Ag$_2$GaBO$_4$ in Cmc2$_1$, orthorhombic
functional: ML-r²SCAN
B/G ratio: 4.11

La$_2$Mg$_9$Al$_{11}$ in Pbam, orthorhombic
functional: ML-r²SCAN
B/G ratio: 1.51

Pb$_{24}$H$_{22}$F$_2$CoN$_6$O$_2$ in P$\bar{1}$, triclinic
functional: ML-r2SCAN+rVV10
B/G ratio: 2.12

Hf$_3$ZrSn$_2$Si$_2$ in P3m1, trigonal
functional: ML-r²SCAN
B/G ratio: 1.94

Ni$_2$Nb$_3$SbO$_{12}$ in Cmm2, orthorhombic
functional: ML-r2SCAN+U
B/G ratio: 2.15

Y2CoGe2 in C2/m
functional: ML-r²SCAN
B/G ratio: 1.46

Ti$_6$CP$_2$ in C2/m, monoclinic
functional: ML-r²SCAN
B/G ratio: 1.63

AgSc$_2$Se$_4$ in Fd$\bar{3}$m, cubic
functional: ML-r²SCAN
B/G ratio: 5.34

LiRaScSi$_2$O$_7$ in P2$_1$/m, monoclinic
functional: ML-r²SCAN
B/G ratio: 1.91

Na2SrGeS4 in Fmm2
functional: ML-r2SCAN+rVV10
B/G ratio: 1.95

Cs6U2Mo4O21 in P-1
functional: ML-r²SCAN
B/G ratio: 2.36

Ba2NiPt3Ge4 in P-4m2
functional: ML-r²SCAN
B/G ratio: 3.16

Tc$_2$YCu$_6$ in P6/mmm, hexagonal
functional: ML-r²SCAN
B/G ratio: 2.70

La2Rh4InSb3 in P-4m2
functional: ML-r²SCAN
B/G ratio: 3.62

LiInSiO$_4$ in R3, rhombohedral
functional: ML-r²SCAN
B/G ratio: 2.41

K$_{12}$Zr$_3$Mn$_3$Zn$_2$Se$_{17}$ in P2$_1$/m, monoclinic
functional: ML-r2SCAN+rVV10
B/G ratio: 1.89

SnGe$_3$Se$_4$ in Pm, monoclinic
functional: ML-r2SCAN+rVV10
B/G ratio: 1.40

Ba$_2$Sr$_3$La$_{15}$Al$_{40}$ in I4mm, tetragonal
functional: ML-r²SCAN
B/G ratio: 1.45

CdSiO$_3$ in C2/c, monoclinic
functional: ML-r2SCAN+U
B/G ratio: 2.25

TbMgNi4H4 in Pmn21
functional: ML-r²SCAN
B/G ratio: 2.32

Pt$_8$PuSb$_2$ in P$\bar{1}$, triclinic
functional: ML-r²SCAN
B/G ratio: 3.98

Ti3Ag2In3 in Immm
functional: ML-r²SCAN
B/G ratio: 2.02

SrPdCuGa in P$\bar{6}$m2, hexagonal
functional: ML-r²SCAN
B/G ratio: 2.39

Sr$_6$TiRu$_2$O$_{12}$ in C2/m, monoclinic
functional: ML-r²SCAN
B/G ratio: 1.90